Estimated by a model fitted to DFT

ML-estimated HSE06 gives a single N interstitial immediately neighbouring the Hf_Ga substitutional defect in wurtzite GaN a complex binding energy, Hf_Ga(+1) + N_i(+1) → Hf_Ga–N_i(+2) of -0.49 eV.